Values estimated by a neural network for real and hypothetical materials (not first-principles results).

Calculations on ordered RuSe<sub>0.25</sub>S<sub>1.75</sub> in Pm with ML-r2SCAN shifted to the HSE06 gap yield an efficiency of an ideal solar cell 0.5 μm thick by direct absorption of 15 %.